Estimated by a model fitted to DFT

scandium phosphate (110) on top of potassium chloride (100) by estimated r2SCAN+rVV10 => work of separation 0.24 J/m²
LaMg(110) on top of iron(100) by estimated r2SCAN+rVV10 => work of separation 2.73 J/m²
beryllium oxide (0001)A on top of sodium chloride (100) by estimated r2SCAN+rVV10 => work of separation 0.42 J/m²
Pm-3m FeRh(110) on Pmmn Cu3Al(021) by estimated r2SCAN+rVV10 => work of separation 3.46 J/m²